A fitted model's guesses for materials that may not exist.

Q: What does ML-DD-RSH-CAM give for a Ca vacancy in CaSi(FeO3)2 (R-3) (remark: further charges may be stable)?
A: The transition level above valence band (+1/0) is 1.7 eV.

Q: What does ML-DFT (r2SCAN) give for the (01-18) surface of Fe3Ir2Ge3 (R3m)?
A: The surface energy is 1.2 J/m².

Task: estimate the ML-r2SCAN+rVV10 result for Ca2InThTe4 (I4/mmm).
Answer: shear modulus 24 GPa

Task: estimate the ML-r2SCAN+rVV10 with HSE06 band edges result for R-3 TiNb3O6(10-11)/I-42m copper zinc germanium sulfide (001).
Answer: valence offset (film less substrate) 0.0 eV

Q: What does ML-DFT (r2SCAN) give for spinel CdAl2Se4 (at 300 K)?
A: The isotopically pure lattice thermal conductivity is 5 W/(m K).

Task: estimate the ML-r2SCAN+D3 result for a-Ga10Ge37S26Te27 (remark: a learned potential made the glass).
Answer: formation energy -0.2 eV/atom

Q: What does ML-DFT (r2SCAN) give for the (001) surface of PaTa2Se4 (C2/m)?
A: The adsorption energy of NH2 by r2SCAN is -1.2 eV.

Task: estimate the ML-r2SCAN+rVV10 result for CdAlSbS (Pca21).
Answer: shear modulus 23 GPa

Q: What does ML-r2SCAN+rVV10 give for Fm-3m SnF3(110) covered by Fm-3m calcium(100) (remark: this method failed a lab check)?
A: The work of separation is 3.9 J/m².

Q: What does ML-hybrid DFT (HSE06) give for PtEuF6 (C2)?
A: The estimated band gap is 0.4 eV.

Task: estimate the ML-r2SCAN+rVV10 result for Na2LaIn3Te6 (P-3m1).
Answer: formation energy -0.9 eV per atom

Q: What does ML-r2SCAN+rVV10 give for Rb2MgCl4 (I4/mmm)?
A: The hole mass is 3 m_e.

Task: estimate the ML-DFT (r2SCAN) result for Ra3SnPb5 (Pmmn).
Answer: shear modulus 13 GPa

Task: estimate the ML-DFT (r2SCAN) result for LaScPt2Al (I-4m2).
Answer: formation energy -1.2 eV per atom

Q: What does ML-r2SCAN with HSE06 band edges give for antisite H on the Sr sublattice in SrH2Te2O8 (C2/c) (in the growth that favours it most) (remark: further charges may be stable)?
A: The formation energy with Fermi level in mid gap is 1.4 eV.

Q: What does ML-r2SCAN+U give for Ba3CaFe2O9 (P63/mmc) (remark: without LO-TO splitting)?
A: The highest zone-center phonon frequency is 758 cm⁻¹.

Task: estimate the ML-r2SCAN+rVV10 result for a-Hf0.63La0.31Ge0.06O1.845 (remark: a learned potential made the glass).
Answer: formation energy -3.7 eV/atom

Q: What does ML-hybrid DFT (HSE06) give for Sm4V9FeO26 (Pbca) (remark: 4f levels left out)?
A: The estimated band gap is 2.0 eV.

Q: What does ML-hybrid DFT (HSE06) give for Li at the Cu position in Cu2CdSiSeS3 (Cm) (remark: further charges may be stable)?
A: The transition level above valence band (+1/0) is 0.0 eV.

Q: What does ML-r2SCAN+rVV10 give for a lead(111) coating on Nb-terminated 211 MAX-structured Nb2AlC(0001) (remark: this method failed a lab check)?
A: The work of separation is 2.8 J/m².

Q: What does ML-DFT (r2SCAN) give for CsCuAsAuS3 (P1)?
A: The estimated band gap is 1.7 eV.

Task: estimate the ML-r2SCAN with HSE06 band edges result for a dicobalt silicide/6H-SiC(000-1) stack (remark: this method failed a lab check).
Answer: electron barrier 1.2 eV

Q: What does ML-DFT (r2SCAN) give for a dilute Fe solute in Pt (Fm-3m)?
A: The heat of solution from its element is -1.4 eV.

Task: estimate the ML-r2SCAN+rVV10 on a learned potential's paths result for Cl migration by the vacancy mechanism in TlSn5Cl11 (C2/m) (charge: -1, path: the easiest).
Answer: migration barrier 0.4 eV